Estimated by a model fitted to DFT

Calculations on P63/mmc BaAgSb(0001) on P63/mmc BN(0001) with surrogate r²SCAN+rVV10 yield an interfacial work of separation of 0.27 J m⁻².
Calculations on TmAu(100) with a Nb6C5(110) overlayer with surrogate r²SCAN+rVV10 yield an interfacial work of separation of 3.35 J m⁻².
Calculations on Cmmm Ta5B6(010) on R-3m CuInO2(01-12) with surrogate r²SCAN+rVV10 (remark: this method failed a lab check: work of separation) yield an interfacial work of separation of 2.45 J m⁻².
Calculations on MgMoN2(10-12) with a Cu2ZnGeS4(001) overlayer with surrogate r²SCAN+rVV10 yield an interfacial work of separation of 0.73 J m⁻².
Calculations on PdGa(110) with a Sc5Si3(10-10) overlayer with surrogate r²SCAN+rVV10 yield an interfacial work of separation of 3.09 J m⁻².
Calculations on AgBr(110) with a Ba2ZnN2(001) overlayer with surrogate r²SCAN+rVV10 yield an interfacial work of separation of 0.84 J m⁻².
With surrogate r²SCAN+rVV10, we obtain for cubic GeTe(100) with a Ti2AlC(0001) overlayer (remark: this method failed a lab check: work of separation) an interfacial work of separation of 3.31 J m⁻².
Calculations on I4/mcm Ir3Si(101) on R-3c TeO3(01-12) with surrogate r²SCAN+rVV10 (remark: this method failed a lab check: work of separation) yield an interfacial work of separation of 3.15 J m⁻².